In place of calculations or measurements, all entries below give a machine-learned model's estimate of what the named method would yield. Some random noise has been added.

The ML-estimated HSE06 number for the neutral-pair binding energy of an adsorbed B atom with the Si-on-Se substitution as its nearest neighbour in monolayer MoSe2 is 1.89 eV.
At the ML-estimated HSE06 level, the binding energy (separated minus paired, all defects neutral) for the nearest-neighbour pair of Si at a site normally held by O and the Si-on-O substitution in Y2O3 is about 0.35 eV.
The ML-estimated HSE06 result for the pair binding strength (energy by which the neutral pair lies below its separate neutral constituents) of Y2O3 (Ia-3) with an extra Pd atom between lattice sites sitting right next to Zn substituting for Y is 4.9 eV.
The binding energy obtained with ML-estimated HSE06 for the 1NN complex of a single Zn atom replacing Sr with Se substituting for O in SrTiO3 (remark: all defects neutral) is about 1.9 eV.
We consider the Ga_Ge substitutional defect next to the Fe_i defect in GeO2 (P42/mnm), for which the ML-estimated HSE06 association energy (energy released on pairing, with all species neutral) is 3.7 eV.
According to ML-estimated HSE06, the association energy (energy released on pairing, with all species neutral) for one Bi atom in place of a host C atom directly beside W on the Si sublattice in SiC (F-43m) equals about 2.0 eV.
Here the binding energy (neutral pair relative to its separate neutral parts, positive if bound) for a single C interstitial next to a single Cr atom replacing Al in AlAs is given by ML-estimated HSE06 as about 2.38 eV.
Q: What is the ML-estimated HSE06 pairing energy (isolated neutral defects minus neutral pair, positive if bound) for the nearest-neighbour configuration of Cu at a site normally held by In and F on the O sublattice in bixbyite In2O3? A: 1.3 eV.
In this work, the neutral-state binding energy for interstitial O paired with an extra O atom between lattice sites at nearest-neighbour distance in α-quartz SiO2 at the ML-estimated HSE06 level is 0.8 eV.
System: a pair of adjacent defects in GaP (F-43m) comprising an interstitial Cl atom and Zr at an interstitial site (remark: all defects neutral); functional: ML-estimated HSE06; pair binding energy: about 1.9 eV.
Property: pair dissociation energy (energy needed to split the neutral pair into isolated neutral defects); system: the Y_Zn substitutional defect next to Ta at an interstitial site in zinc-blende ZnSe; ML-estimated HSE06 value: 0.8 eV.
Density functional theory with ML-estimated HSE06 puts the pairwise binding energy for In0.5Ga0.5As, with In and Ga in alternate (001) planes (the real alloy is mostly random) with the Sb-on-Ga substitution sitting right next to one Ge atom in place of a host In atom (remark: all defects neutral) at 0.3 eV.
Here the binding energy (separated minus paired, all defects neutral) for ZnSe (F-43m) containing the Cl-on-Se substitution and Ga at a site normally held by Zn as nearest neighbours is given by ML-estimated HSE06 as 0.3 eV.
According to ML-estimated HSE06, the pairwise binding energy for the first-neighbour pair formed by Be substituting for W and the Bi-on-S substitution in bulk 2H-WS2 (remark: all defects neutral) equals 1.3 eV.
Using ML-estimated HSE06, we find that the pair binding energy (energy of the isolated neutral defects minus that of the neutral pair) for cuprite Cu2O with one Mn atom in place of a host Cu atom sitting right next to an extra O atom between lattice sites is 2.6 eV.
For reference, the ML-estimated HSE06 pairing energy (isolated neutral defects minus neutral pair, positive if bound) for a complex of an extra F atom between lattice sites and interstitial Ti at nearest-neighbour separation in bulk hexagonal BN is about 4.4 eV.
ML-estimated HSE06 predicts the complex binding energy (sum of the two neutral formation energies minus that of the neutral pair) for the nearest-neighbour pair of one Be atom in place of a host N atom and the In-on-Si substitution in Si2N2O to be 2.6 eV.
